## ThVRbN [P-3m1, trigonal]
ML-r2SCAN meta-GGA results
CIELAB lightness: 73.4

## ZrInSbO6 [Pnc2, orthorhombic]
ML-r2SCAN+rVV10 results
elastic modulus: 209 GPa

## CdAl2Te4 [Fd-3m], Al on Cd's site
ML-HSE06 hybrid DFT results
remark: further charges may be stable
transition level ε(-/0) measured down from the CBM: 0.01 eV

## C4H22Cl3O10Ac [P-1, triclinic]
ML-r2SCAN+rVV10 results
second-order elastic constant C66: 12.0 GPa

## Pb4AgCs3 [Pmmn, orthorhombic]
ML-r2SCAN meta-GGA results
predicted band gap in the presence of spin-orbit coupling: 0.68 eV

## NiMnAs6 [Aem2, orthorhombic]
ML-r2SCAN meta-GGA results
net spin moment: 0.001 μB per atom

## SnMg2S4 [I-42m, tetragonal]
ML-r2SCAN meta-GGA results
average longitudinal optical (LO) phonon energy: 41.6 meV

## Tm3IrY4 [I4/m, tetragonal]
ML-r2SCAN meta-GGA results
figure of merit ρ_0λ: 25.6 ×10⁻¹⁶ Ω m²